Estimated by a model fitted to DFT

1. Fm-3m Pt(110) on C2/m GaTe(20-1): surrogate r2SCAN+rVV10 (remark: this method failed a lab check: work of separation) work of separation W_sep 1.38 J/m²
2. P4/mbm Hf3Ge2(100) covered by I4/mmm WSi2(001): surrogate r2SCAN+rVV10 work of separation W_sep 3.66 J/m²
3. CuPd(110) on NbB(010) (CrB structure): surrogate r2SCAN+rVV10 (remark: this method has passed no lab check, and failed one on pairs that react) work of separation W_sep 4.16 J/m²
4. pseudobrookite-type Ta3N5(011)–Nb(110) interface: surrogate r2SCAN+rVV10 (remark: this method failed its lab check) work of separation W_sep 2.76 J/m²
5. C2/c SrAl4O7(100) covered by P6/mmm BaAg5(10-10): surrogate r2SCAN+rVV10 (remark: this method failed a lab check: work of separation) work of separation W_sep 0.98 J/m²
6. NiAl(110) on NiGe(111) (MnP structure): surrogate r2SCAN+rVV10 (remark: this method has passed no lab check, and failed one on pairs that react) work of separation W_sep 2.62 J/m²
7. P42/mnm SnO2(101) on R3m MoS2(0001): surrogate r2SCAN+rVV10 work of separation W_sep 0.43 J/m²
8. Im-3m W(111) covered by P63/mmc Zr(0001): surrogate r2SCAN+rVV10 work of separation W_sep 4.7 J/m²
9. Fm-3m Rb2Se(111) covered by I41/amd BaCu2O2(100): surrogate r2SCAN+rVV10 work of separation W_sep 0.64 J/m²
10. P63/mmc AlTi4N3(0001) on R-3m Sr2NI(0001): surrogate r2SCAN+rVV10 (remark: this method failed a lab check: work of separation) work of separation W_sep 0.68 J/m²
11. Fd-3m LaMg2(110) on Fm-3m CsF(100): surrogate r2SCAN+rVV10 (remark: this method failed a lab check: work of separation) work of separation W_sep 0.58 J/m²
12. Pnma Bi2S3(100) covered by I4/mmm TiAl3(001): surrogate r2SCAN+rVV10 (remark: this method failed a lab check: work of separation) work of separation W_sep 1.85 J/m²